These calculated values have been blurred a little, so none is exact

wurtzite GaN (P63mc), C on Ga's site next to Si on Ga's site
functional: approximate HSE06
binding energy (positive if they attract) (C_Ga(+1) + Si_Ga(+1) + e⁻ → C_Ga–Si_Ga(+1)): 0.54 eV

4H-silicon carbide, Be_Si–B_Si
functional: approximate HSE06
binding energy (positive if they attract) (between neutral defects): 0.9 eV

wurtzite AlN (P63mc), Be on Al's site next to interstitial H
functional: approximate HSE06
binding energy (positive if they attract) (between neutral defects): 4.71 eV

silicon-I, S_Si–Al_Si
functional: approximate HSE06
binding energy (positive if they attract) (between neutral defects): 1.92 eV

diamond-cubic germanium, Va_Ge–Sb_Ge
functional: approximate HSE06
binding energy (positive if they attract) (Fermi level at mid-gap): 0.63 eV

m-hafnia, Y_Hf–S_O
functional: approximate HSE06
remark: S_O–Y_Hf(+7) may not be converged; S_O(+8) may not be converged; a level of S_O–Y_Hf may be missing
binding energy (positive if they attract) (S_O(+8) + Y_Hf(-1) → S_O–Y_Hf(+7)): 1.57 eV

theta-aluminum oxide, Mg_Al–F_O
functional: approximate HSE06
binding energy (positive if they attract) (Fermi level at mid-gap): 1.23 eV

hafnon (hafnium orthosilicate), H_i–H_i
functional: approximate HSE06
binding energy (positive if they attract) (H_i(-1) + H_i(+1) → H_i–H_i(0)): 1.73 eV

monoclinic gallium(III) oxide, Va_Ga–Zr_Ga
functional: approximate HSE06
remark: Zr_Ga–v_Ga(+2) can rearrange into a lower defect; the host may rearrange around Zr_Ga–v_Ga(+2); Zr_Ga–v_Ga can rearrange into a lower defect; v_Ga(+1) can rearrange into a lower defect; the host may rearrange around v_Ga(+1); v_Ga can rearrange into a lower defect
binding energy (positive if they attract) (Zr_Ga(+1) + v_Ga(+1) → Zr_Ga–v_Ga(+2)): -0.49 eV

ordered Hf0.5Zr0.5O2 (#7), Sr_Hf–C_O, an ordered alloy
functional: approximate HSE06
binding energy (positive if they attract) (C_O(-1) + Sr_Hf(-2) → C_O–Sr_Hf(-3)): -0.05 eV

cubic indium(III) oxide, C_O–C_O
functional: approximate HSE06
remark: C_O(+6) may not be converged; a level of C_O–C_O may be missing
binding energy (positive if they attract) (Fermi level at mid-gap): -0.83 eV

baddeleyite (zirconium dioxide), Va_O–Ga_Zr
functional: approximate HSE06
binding energy (positive if they attract) (Fermi level at mid-gap): 1.16 eV

cuprite copper(I) oxide, Mg_Cu–Cl_O
functional: approximate HSE06
remark: Cl_O–Mg_Cu(0) can rearrange into a lower defect; Cl_O–Mg_Cu can rearrange into a lower defect; the host may rearrange around Cl_O(-1)
binding energy (positive if they attract) (Cl_O(-1) + Mg_Cu(+1) → Cl_O–Mg_Cu(0)): 0.54 eV

α-quartz silicon dioxide, F_i–B_Si
functional: approximate HSE06
remark: B_Si–F_i(0) can rearrange into a lower defect; B_Si–F_i can rearrange into a lower defect; F_i can rearrange into a lower defect
binding energy (positive if they attract) (B_Si(0) + F_i(0) → B_Si–F_i(0)): 2.97 eV

zinc-blende gallium(III) arsenide (#216), Se_As–Be_Ga
functional: approximate HSE06
binding energy (positive if they attract) (between neutral defects): 1.55 eV

cubic diamond (carbon), Va_C–Mg_C
functional: approximate HSE06
binding energy (positive if they attract) (Mg_C(-1) + v_C(0) → Mg_C–v_C(-1)): 8.14 eV